Task: estimate the ML-r²SCAN result for YbAu₃Ir (space group No. 59).
Answer: enthalpy of formation -0.42 eV/atom